Crystal, Space group, Method, CBM effective mass [m_e]
monoclinic K₂Ag₂P₂Se₆, C2/m, ML-r2SCAN+rVV10, 0.4